crystal  space group  system  functional  ionization energy of the deepest defect level, measured from the nearer band edge [eV]
HfO$_{2}$  P2$_{1}$/c, #14  In$_{\mathrm{Hf}}$ center  ML-r²SCAN, against HSE06's band edges  0.8